Estimates, from a fitted model

# ML-estimated photoemission threshold [eV]; ML-estimated melting temperature T_m [K]; ML-estimated room-temperature thermal conductivity [W/m·K]
Ag3BiS3 is 5.38 840 0.284
AlTlSb2 is 4.70 780 3.00
Ag2Ba3F4Mg3Te3 is 4.41 1300 1.52
Ge2SO is 5.78 870 2.51
SnH5CCl3N2 is 6.83 450 1.09
trigonal Bi6In32S21 [P31m] is 5.11 860 0.93
K2RbBe3Sb3 is 3.11 1200 5.1
Zn1.66Sn0.34N2 is 5.50 1500 11.1